Rough figures, taken from calculations and perturbed at random.

For the shift of the electron barrier for Sn for Si in plane 3 (site 3, with 4 Si as neighbours) at a contact of amorphous Mo0.33Si0.67 on Si, sample 2, the approximate HSE06 (Ansatz, unrelaxed, spin orbit: False) value is 0.1 eV.
What does approximate PBE0 give for the transition level above valence band (+3/+1) of an O vacancy defect paired with Ti on the In site in bixbyite indium(III) oxide? about 3.0 eV.
We consider Fd-3m Si(110) on P-4m2 CdZnTe2(100) [zincblende (110)], for which the approximate r²SCAN+rVV10 with HSE06 band edges conduction offset (film less substrate) is about -0.2 eV.
Modelling Si on N's site next to a vacancy of N in beta-Si3N4 (P63/m) with approximate HSE06 hybrid DFT, one finds that the transition level below conduction band (0/-2) is about 1.8 eV.
Based on approximate r²SCAN with HSE06 band edges, the electron barrier for a film of LaGa₂ on α-Ga₂O₃(0001) (remark: this method failed its lab check) is estimated at about 0.20 eV.
Property: unrelaxed work of separation; system: ZrO₂ covered by crystalline Hf₃Nb, with 4.5 interfacial O atoms per nm² (remark: a learned potential made the glass); approximate r2SCAN meta-GGA value: 3.30 J/m².
Going by approximate HSE06 with spin–orbit coupling, the segregation energy from the bulk for S for Si in plane 2 (site 2, with 4 Si as neighbours) at a contact of amorphous Ni0.50Si0.50 on Si, sample 4 should be about -1.61 eV.
The approximate HSE06 with spin–orbit coupling result for the segregation energy from the bulk of substitutional Sb on Si site 4 of plane 3, with 4 Si nearest neighbors, in sample 15 of an amorphous Ti₀.₅₀Si₀.₅₀ contact to Si is about -0.77 eV.
Entry for Ni alloyed with vanadium (T = 850 K): approximate r2SCAN meta-GGA segregation energy at the deepest site = -0.11 eV.
For the In(101)–1L WSi₂N₄ interface (remark: this method failed a lab check: a barrier's change between two contacts, against spectra), the approximate r²SCAN+rVV10 with HSE06 band edges electron barrier is 0.4 eV.
Density functional theory with approximate HSE06 hybrid DFT puts the segregation energy (from the interior of GaAs) for interstitial O at the GaAs/Ge(001) interface (incorporated dose: 1.55x10^14 at/cm2) (remark: a nearly equal site gives another shift) at about -0.59 eV.
The hole barrier from the lower sheet into the upper for CH on GaGeTe (remark: this method failed a lab check: barrier for holes), according to approximate r²SCAN+rVV10 with HSE06 band edges, is 0.3 eV.
The approximate r²SCAN+rVV10 prediction for the unrelaxed work of separation of the Bi(011̄2)–1L WSSe (Se side down) interface is about 0.63 J/m².
Using approximate HSE06 hybrid DFT, we find that the binding energy (positive if they attract) (Ga_Sn(-1) + Zn_Sn(-2) → Ga_Sn–Zn_Sn(-3)) for Zn on the Sn site paired with Ga on the Sn site in rutile tin dioxide is about -0.8 eV.
In approximate HSE06 hybrid DFT, the migration barrier (in all three dimensions) associated with vacancy-assisted diffusion of substitutional Cu on Cd sites in zinc-blende cadmium telluride (charge state -2, unpaired electrons: 1) is about 1.33 eV.
